Surrogate-model predictions

| Compound | Space group | System | Method | Result |
|---|---|---|---|---|
| InGaAs2 | - | +2 state of Ru(i), ordered zinc-blende | ML-estimated r2SCAN | rate-limiting migration barrier 0.85 eV |
| Ge | - | Ag_Ge + V_Ge complex carrying total charge +1, diamond-cubic | estimated r2SCAN | diffusion barrier 0.94 eV |
| Y2O3 | Ia-3 | P atom at an interstitial site carrying total charge +5, bixbyite | ML-predicted HSE06 | migration barrier 2.81 eV |
| bulk hexagonal BN | - | interstitial I atoms, q = -1 | ML-predicted HSE06 | energy barrier for diffusion (excluding formation) 0.35 eV |
| diamond | - | C-site Cu with an adjacent C vacancy carrying total charge 0 | surrogate r2SCAN | migration enthalpy 7.63 eV |
| GaSb | F-43m | migration of interstitial sulfur, zinc-blende, charge -2 | estimated r2SCAN | long-range migration barrier 1.12 eV |
| α-Al2O3 | - | interstitial Sb atoms in the +1 charge state | surrogate HSE06 | rate-limiting migration barrier 2.03 eV |
| ZrSiO4 | - | -1 state of Sb atom at an interstitial site, zircon-type | ML-HSE06 | kinetic barrier to long-range diffusion 0.51 eV |